ML estimates for materials that may not exist (not simulated directly):

crystal	symmetry	theory	result
Cu2CdAsS4	Pmn21	ML-r2SCAN shifted to the HSE06 gap	optical absorption edge at 10 μm⁻¹ (direct transitions only) 1.44 eV
orthorhombic Ba<sub>7</sub>Co<sub>2</sub>Bi<sub>2</sub>	Imm2	ML-DFT (r2SCAN)	formation energy per atom including spin-orbit coupling -0.37 eV atom⁻¹
La3O2Se2	C2/m	ML-DFT (r2SCAN)	ρλ product along the least favorable axis 199 ×10⁻¹⁶ Ω m²
CaTe10SiO19	P63	ML-DFT (r2SCAN)	conduction-band effective mass parallel to the ab plane 6.6 mₑ